Estimated by a model fitted to DFT

tetragonal SrTiO3, mobile interstitial Ni [+4]
functional: estimated r2SCAN
migration barrier: 2.22 eV

GaSb (F-43m), Mn interstitial in the +1 charge state, zinc-blende
functional: ML-r2SCAN
energy barrier for diffusion (excluding formation): 0.39 eV

ZrO2 (P42/nmc), interstitial Ga diffusion, tetragonal, charge +1
functional: ML-estimated HSE06
migration enthalpy: 1.55 eV

YOF (R-3m), mobile interstitial Pd with charge 0, rhombohedral
functional: ML-predicted HSE06
activation energy for migration: 1.35 eV

Si (Fd-3m), Lu_int in the +1 charge state, diamond-cubic
functional: ML-predicted r2SCAN
long-range migration barrier: 1.73 eV

zinc-blende ZnTe, F_Te bound to a nearest-neighbour Te vacancy carrying total charge +3
functional: ML-HSE06
kinetic barrier to long-range diffusion: 1.42 eV

SiGe (F-43m), Pd_int, q = +1, ordered zinc-blende
functional: ML-r2SCAN
long-range migration barrier: 0.3 eV

InGaZnO4 (P2/m), vanadium migration by the interstitial mechanism, ordered crystalline, charge +2
functional: surrogate r2SCAN meta-GGA
migration barrier: 1.09 eV

bixbyite In2O3, C_O + V_O complex in the -2 charge state
functional: estimated r2SCAN
migration enthalpy: 2.55 eV

zinc-blende AlAs, vacancy-mediated C_As (V_As partner) in the 0 charge state
functional: ML-r2SCAN
migration energy: 2.56 eV

MgO (Fm-3m), C migration by the interstitial mechanism, rock-salt, charge -2
functional: ML-predicted HSE06
migration barrier: 2.24 eV

CdTe (F-43m), diffusing Ta interstitials with charge +4, zinc-blende
functional: ML-estimated HSE06
migration enthalpy: 1.49 eV

HfO2, I(i) carrying total charge +1, monoclinic
functional: surrogate HSE06
long-range migration barrier: 1.88 eV

fluorite CaF2, Ta atom at an interstitial site in the +2 charge state
functional: ML-estimated r2SCAN
migration barrier: 2.16 eV

rock-salt TiC, O_C bound to a nearest-neighbour C vacancy
functional: ML-estimated r2SCAN
energy barrier for diffusion (excluding formation): 3.69 eV

Ta (Im-3m), K migration by the vacancy mechanism, bcc, on Ta's site, paired with a vacancy of Ta
functional: ML-estimated r2SCAN
rate-limiting migration barrier: 1.4 eV